The numbers that follow are not calculations or measurements: all are machine-learned estimates of what the specified method would give. Some random noise has been added.

For an interface between Yb3Ge5 and germanium(111) containing substitutional arsenic on the Ge site (remark: an idealized interface), we find the estimated DFT (r2SCAN) minimum segregation energy (interface minus semiconductor interior, at the most favourable site) to be -1.2 eV.
This section concerns an interface between zirconium digermanide and SiGe(110) containing one titanium atom in an interstitial position (remark: an idealized interface), whose interface segregation energy (lowest-energy interface site minus semiconductor bulk site) in estimated DFT (r2SCAN) is -2.3 eV.
Applied to substitutional carbon at the interface of PtZn on SiGe(110) (remark: an idealized interface), estimated DFT (r2SCAN) gives the solute segregation energy (energy with the dopant at its preferred interface site less that with it in the semiconductor) as -0.7 eV.
The estimated DFT (r2SCAN) value of the interface segregation energy (lowest-energy interface site minus semiconductor bulk site) for the gadolinium/SiGe(110) interface with one molybdenum atom in an interstitial position (remark: an idealized interface) is -2.8 eV.
Estimated DFT (r2SCAN) puts the interfacial segregation energy for beryllium substituting for Si at an interface site in the HfRh (relaxed from COD 1522742)/silicon(111) stack (remark: an idealized interface) at -2.14 eV.
The estimated DFT (r2SCAN) functional places the interface segregation energy (lowest-energy interface site minus semiconductor bulk site) for zinc substituting for Si at the a-B0.9Hf0.1O1.55/silicon(100) interface (remark: an idealized interface; a learned potential made the glass) at about -0.7 eV.
For a system consisting of an interstitial manganese atom at the junction of a-La0.9Ga0.1O1.5 and SiGe(100) (remark: an idealized interface; a learned potential made the glass), the estimated DFT (r2SCAN) segregation energy (dopant energy at the best interface site minus that inside the semiconductor) is 0.1 eV.
For the C_i defect at the silicon(111) face beneath a layer of NiGa (CsCl type) (remark: an idealized interface), the solute segregation energy (energy with the dopant at its preferred interface site less that with it in the semiconductor) at the estimated DFT (r2SCAN) level of theory is -2.3 eV.
